# Machine-learning estimates (not simulated directly)

Q: What does ML-r2SCAN give for Na2Cu2MoAu6F26 (P1)?
A: The static dielectric constant ε_0 is 6.48.

Q: What does ML-r2SCAN+rVV10 give for amorphous In59As22Te19 oxide (remark: a learned potential made the glass)?
A: The formation energy per atom (E_form) is -1.68 eV atom⁻¹.

Task: estimate the ML-r2SCAN result for the interface between crystalline Pd3Zr and a-Al2O3 (remark: a learned potential made the glass).
Answer: work per unit area to separate the interface without relaxation 2.59 J/m^2

Task: estimate the ML-r2SCAN result for tetragonal TiTaMoAl (P4mm).
Answer: plasma frequency 2.74 eV